# Machine-learning estimates for materials that may not exist

Within ML-r2SCAN+rVV10 with HSE06 band edges, cubic KBr(100) with a hexagonal WC(11$\bar{2}$0) overlayer (remark: this method failed a lab check) is found to have an electron barrier of 1.62 eV.

Within ML-r2SCAN+rVV10 with HSE06 band edges, hexagonal SrAgP(0001) with a hexagonal Cd(10$\bar{1}$1) overlayer (remark: this method failed a lab check) is found to have an electron barrier of 0.97 eV.

Within ML-r2SCAN+rVV10 with HSE06 band edges, trigonal CaO$_{2}$H$_{2}$(0001) with a hexagonal Mo$_{2}$GaC(0001) overlayer (remark: this method failed a lab check) is found to have an electron barrier of 2.10 eV.

Within ML-r2SCAN+rVV10 with HSE06 band edges, monoclinic LaNbO$_{4}$(010) with a tetragonal Hf$_{2}$Ge(211) overlayer (remark: this method failed a lab check) is found to have an electron barrier of 0.74 eV.

Within ML-r2SCAN+rVV10 with HSE06 band edges, tetragonal AgInTe$_{2}$(110) with a hexagonal AlB$_{2}$(10$\bar{1}$1) overlayer (remark: this method failed a lab check) is found to have an electron barrier of 0.02 eV.

tetragonal Y$_{2}$Ge$_{2}$O$_{7}$(001) with a tetragonal FePt(001) overlayer was studied in ML-r2SCAN+rVV10 with HSE06 band edges (remark: this method failed a lab check), where its electron barrier equals 1.23 eV.

hexagonal CuScO$_{2}$(11$\bar{2}$0) with a hexagonal Ti$_{2}$AlN(0001) overlayer was studied in ML-r2SCAN+rVV10 with HSE06 band edges (remark: this method failed a lab check), where its electron barrier equals 1.26 eV.

Within ML-r2SCAN+rVV10 with HSE06 band edges, tetragonal AuBr(001) with a cubic PrH$_{2}$(110) overlayer, fit 2 (remark: this method failed a lab check; 4f levels left out) is found to have an electron barrier of 1.09 eV.

hexagonal BaAgSb(0001) with a cubic SmRh(110) overlayer was studied in ML-r2SCAN+rVV10 with HSE06 band edges (remark: this method failed a lab check; 4f levels left out), where its electron barrier equals 0.59 eV.

hexagonal CdBr$_{2}$(0001) [4H polytype] with a cubic YB$_{6}$(110) overlayer was studied in ML-r2SCAN+rVV10 with HSE06 band edges (remark: this method failed a lab check), where its electron barrier equals 0.02 eV.

Within ML-r2SCAN+rVV10 with HSE06 band edges, orthorhombic MgTe$_{2}$O$_{5}$(110) with a tetragonal FePd(001) overlayer, fit 2 (remark: this method failed a lab check) is found to have an electron barrier of 1.82 eV.

orthorhombic Sb$_{2}$S$_{3}$(100) with a tetragonal TiAl(110) overlayer was studied in ML-r2SCAN+rVV10 with HSE06 band edges (remark: this method failed a lab check), where its electron barrier equals 0.65 eV.

Within ML-r2SCAN+rVV10 with HSE06 band edges, tetragonal SnO$_{2}$(100) with an orthorhombic ZrSi$_{2}$(001) overlayer (remark: this method failed a lab check) is found to have an electron barrier of -0.51 eV.

Within ML-r2SCAN+rVV10 with HSE06 band edges, orthorhombic BaTiO$_{3}$(100) with a cubic ScSb(100) overlayer (remark: this method failed a lab check) is found to have an electron barrier of 0.18 eV.

Within ML-r2SCAN+rVV10 with HSE06 band edges, Pnma TiSi(001) on Pnma Mg2SiO4(100) (remark: this method failed a lab check) is found to have an electron barrier of 2.60 eV.

Within ML-r2SCAN+rVV10 with HSE06 band edges, trigonal CaMg$_{2}$N$_{2}$(10$\bar{1}$1) with a cubic TiC(100) overlayer (remark: this method failed a lab check) is found to have an electron barrier of 2.10 eV.

tetragonal ZnGeAs$_{2}$(100) with a cubic Pd$_{3}$Sn(110) overlayer was studied in ML-r2SCAN+rVV10 with HSE06 band edges (remark: this method failed a lab check), where its electron barrier equals 0.73 eV.

Within ML-r2SCAN+rVV10 with HSE06 band edges, P63/mmc ZrNi3(10-10) on C2/c LiTa3O8(010) (remark: this method failed a lab check) is found to have an electron barrier of 0.52 eV.

Within ML-r2SCAN+rVV10 with HSE06 band edges, Pm-3m BaMoO3(100) on Pca21 Bi2MoO6(110) (remark: this method failed a lab check) is found to have an electron barrier of 0.06 eV.

Within ML-r2SCAN+rVV10 with HSE06 band edges, cubic TlCl(100) with a cubic ScAl$_{3}$(110) overlayer (remark: this method failed a lab check) is found to have an electron barrier of -0.03 eV.

orthorhombic BaMgF$_{4}$(010) with a cubic ScAl$_{3}$(110) overlayer was studied in ML-r2SCAN+rVV10 with HSE06 band edges (remark: this method failed a lab check), where its electron barrier equals 1.69 eV.

Pnma Cr3C(010) on Pnma Sb2S3(100) was studied in ML-r2SCAN+rVV10 with HSE06 band edges (remark: this method failed a lab check), where its electron barrier equals 0.80 eV.

Within ML-r2SCAN+rVV10 with HSE06 band edges, trigonal B$_{2}$O$_{3}$(01$\bar{1}$1) with a cubic Co$_{2}$MnGa(100) overlayer (remark: this method failed a lab check) is found to have an electron barrier of 3.13 eV.

orthorhombic Ba$_{2}$In$_{2}$O$_{5}$(100) with a monoclinic CuAl(11$\bar{2}$) overlayer was studied in ML-r2SCAN+rVV10 with HSE06 band edges (remark: this method failed a lab check), where its electron barrier equals 0.39 eV.

P-3m1 PtSe2(0001) on P63/mmc WSe2(0001) was studied in ML-r2SCAN+rVV10 with HSE06 band edges (remark: this method failed a lab check), where its electron barrier equals 1.05 eV.

orthorhombic SrCaSi(001) with an orthorhombic Nb$_{2}$B$_{3}$(010) overlayer was studied in ML-r2SCAN+rVV10 with HSE06 band edges (remark: this method failed a lab check), where its electron barrier equals 0.36 eV.

Within ML-r2SCAN+rVV10 with HSE06 band edges, Fm-3m TiN(100) on I-42d CuAlSe2(110) (remark: this method failed a lab check) is found to have an electron barrier of 1.04 eV.

R-3m MoB2(10-14) on I4mm BaSrTi2O6(110) [perovskite (100)] was studied in ML-r2SCAN+rVV10 with HSE06 band edges (remark: this method failed a lab check), where its electron barrier equals 0.33 eV.

Within ML-r2SCAN+rVV10 with HSE06 band edges, cubic PbSe(110) with a tetragonal WSi$_{2}$(001) overlayer (remark: this method failed a lab check) is found to have an electron barrier of -0.27 eV.

Within ML-r2SCAN+rVV10 with HSE06 band edges, P6/mmm YbSi2(11-21) on F-43m CdTe(110) (remark: this method failed a lab check) is found to have an electron barrier of 0.27 eV.

Within ML-r2SCAN+rVV10 with HSE06 band edges, orthorhombic MgSiN$_{2}$(100) with a hexagonal Ti$_{2}$GaC(0001) overlayer (remark: this method failed a lab check) is found to have an electron barrier of 2.43 eV.

cubic PbTiO$_{3}$(100) with a tetragonal Pt$_{2}$Si(100) overlayer was studied in ML-r2SCAN+rVV10 with HSE06 band edges (remark: this method failed a lab check), where its electron barrier equals 0.67 eV.